Estimates for ideal, clean interfaces

1. tetragonal Cs2HgO2(110) covered by hexagonal GaS(0001): ML-predicted r²SCAN+rVV10 work of separation 0.25 J/m^2
2. cubic BaSnO3(100) covered by body-centered tetragonal In(101): ML-predicted r²SCAN+rVV10 (remark: this method failed a lab check: work of separation) work of separation 1.16 J/m^2
3. orthorhombic Ag2BaSnSe4(010) covered by tetragonal Ag4SiO4(101): ML-predicted r²SCAN+rVV10 work of separation 1.01 J/m^2
4. hexagonal K3As(10-10) covered by rhombohedral MnTiO3(01-12): ML-predicted r²SCAN+rVV10 work of separation 0.73 J/m^2
5. film of Na(110) on NbB(111): ML-predicted r²SCAN+rVV10 (remark: this method has passed no lab check, and failed one on pairs that react) work of separation 1.32 J/m^2
6. pyrite-type PdAs2(110) covered by fcc Cu(111): ML-predicted r²SCAN+rVV10 work of separation 1.94 J/m^2
7. cubic YPd3(100) covered by orthorhombic YGe3(010): ML-predicted r²SCAN+rVV10 work of separation 3.45 J/m^2
8. hexagonal Al5C3N(0001) covered by rhombohedral B13C2(0001): ML-predicted r²SCAN+rVV10 (remark: this method failed a lab check: work of separation) work of separation 2.35 J/m^2